# Properties predicted by machine learning for materials that may not exist

orthorhombic Sn2BaS4 in Pnma
functional: ML-r²SCAN+rVV10
electron band mass: 0.80 mₑ